# Predictions of a model fitted to DFT for known or invented materials (not first-principles results)

When HfMgSbP (P63mc) is calculated with ML-r2SCAN meta-GGA, the Im ε_inter at ħω = 5 eV is 10.6.

When intermetallic Ga6SnAg4 (No. 187) is calculated with ML-r²SCAN+rVV10, the plasma frequency along the direction where it is lowest is 5.47 eV.

When intermetallic AuGaSn (No. 216) is calculated with ML-r2SCAN meta-GGA, the elastic stiffness C11 is 96 GPa.

We ran ML-r²SCAN+rVV10 on tungsten niobium silicide (WNbSi4) (No. 22) and found that its net magnetic moment μ is 0.000 μB per atom.